Learned estimates of DFT results for possibly hypothetical materials:

According to ML-r2SCAN shifted to the HSE06 gap, NaRhP$_2$O$_7$ (P2$_1$, monoclinic) has a predicted absorption onset energy minus bandgap of 0.171 eV.